Rough figures, taken from calculations and perturbed at random.

Next is P on Si's site next to interstitial O in alpha-quartz SiO2 (P3221), where approximate hybrid DFT (HSE06) puts the binding energy (positive if they attract) (between neutral defects) at about 4.0 eV.
The value we adopt for the approximate r2SCAN with HSE06 band edges hole barrier of the Nb3Ba/a-Al2O3 interface (remark: a learned potential made the glass; doubtful) is about 5.2 eV.
The binding energy (positive if they attract) (between neutral defects) that approximate hybrid DFT (HSE06) assigns to S on O's site next to a vacancy of O in wurtzite ZnO (P63mc) is about 0.08 eV.
The approximate r2SCAN+rVV10 number for the work of separation of Sn(100) in contact with Ta-terminated Ta2N(10−11) is about 3.45 J/m².
The approximate DFT (r2SCAN) migration barrier (in all three dimensions) for the Pd–vacancy pair moving on the W sublattice in wolfram (W) is about 1.54 eV.
For a system consisting of the W_Hf–V_Zr complex in monoclinic hafnium zirconate (HfZrO4) (Pc, ordered alloy phase) (remark: the host may rearrange around W_Hf–v_Zr(+1); the host may rearrange around v_Zr(-1); v_Zr can rearrange into a lower defect; a level of W_Hf–v_Zr may be missing), the approximate PBE0 binding energy (positive if they attract) (W_Hf(+2) + v_Zr(-1) → W_Hf–v_Zr(+1)) is 1.2 eV.
Within approximate HSE06 + SOC, the hole barrier from the first layer into the second for AlAs0.4375Sb0.5625/InP on InP(001) comes to about 0.55 eV.
Using approximate DFT (r2SCAN), we find that the migration barrier (in all three dimensions) for Ag hopping between interstitial positions in aluminium arsenide (AlAs) (singly positive) is about 0.24 eV.
